According to ML-DFT (r2SCAN), a-SiO2/(Lu,Ce)O_x/a-HfO2 (Lu:Ce = 75:25 in the interlayer) (remark: a learned potential made the glass; this method failed a lab check; the HfO2 is largely crystalline) has a V_th shift of -0.321 V.
At the ML-DFT (r2SCAN) level, Na2HfO3 (sodium hafnate) in R-3, No. 148 shows a formation energy from the elements of -2.83 eV per atom.
At the ML-DFT (r2SCAN) level, Mg10In3Ni9Bi2 in R3, No. 146 shows a bulk modulus of 79 GPa.
At the ML-DFT (r2SCAN) level, amorphous Ge65Al22La13 oxide (remark: a learned potential made the glass) shows a form. energy of -2.51 eV per atom.
According to ML-r2SCAN+rVV10, Fr2AgLuI6 in Fm-3m, No. 225 has an electron effective mass of 0.61 m0.
At the ML-r2SCAN+U level, ZnB4O7 in Cmcm (at 300 K) shows an isotopically pure lattice thermal conductivity of 25.0 W/m·K.
At the ML-hybrid DFT (HSE06) level, CsAgO (101) in I4/mmm, No. 139 (from the bulk band edges) shows an ionization potential of 3.41 eV.
At the ML-r2SCAN+rVV10 with HSE06 band edges level, R-3c Ti2O3(11-20) on P3121 Te(10-10) (remark: this method failed a lab check) shows an n-SBH of 0.21 eV.
At the ML-r2SCAN, quasi-harmonic to first order level, Ga2TeSe2 in I41md shows a mean linear thermal expansion coefficient at 300 K from r2SCAN of 10.1 ×10⁻⁶ K⁻¹.
At the ML-r2SCAN+rVV10 with HSE06 band edges level, a cubic LaZn (111) contact to orthorhombic magnesium dititanate (001) (remark: this method failed a lab check) shows an n-SBH of 0.41 eV.
According to ML-r2SCAN+rVV10 with HSE06 band edges, a cubic TmAu (100) contact to tetragonal Ba2ZrO4 (001) (remark: this method failed a lab check; 4f levels left out) has an n-SBH of 0.12 eV.
At the ML-r2SCAN with HSE06 band edges level, a Mg atom occupying a Cu lattice site in Cu2HgSiSe3S in Cm, No. 8 (at the defect's most favorable μ limit) (remark: further charges may be stable) shows a formation energy with the Fermi level at midgap of 0.56 eV.